Estimates, from a fitted model

For each compound: ML-estimated volume per atom [Å³]; ML-estimated Debye temperature [kelvin]; ML-estimated total thermal conductivity [W/(m K)]; ML-estimated polycrystalline shear modulus [GPa]
PdCuLu: 17.53, 226, 44.3, 34.3
Nd2Al15Ge2: 18.91, 381, 24.0, 39.1
Zn2MgNH7O9: 9.71, 368, 1.26, 15.7
Mn3As2H16O16 (C2/m): 9.04, 419, 1.77, 21.6
FeSr2N2: 18.86, 327, 3.38, 33.5
K0.6Rb1.4NaTiF6: 15.88, 324, 1.17, 20.1
Al2Si0.935O2.4Cl3.6H0.408: 20.6, 283, 2.46, 13.3
CoCaGe: 19.27, 318, 18.3, 37.8
WMoBiKO8: 14.36, 271, 1.39, 28.2
VRb2As2O8 (P4bm, no. 100): 16.25, 301, 1.59, 21.1
Na3Mg2SbO6: 10.87, 587, 4.32, 68
BiAgSeCl2 (Cmcm, no. 63): 25.0, 168, 0.413, 14.1
FeLi4H8Sb2S4: 15.49, 261, 1.92, 11.7
WAl3Li3O8: 9.18, 625, 4.56, 89
AgCu2VSe5: 22.9, 195, 1.47, 15.7
FeEu3O: 25.2, 196, 1.34, 23.4
Dy2Te2ZnS2O14: 13.62, 313, 1.25, 29.4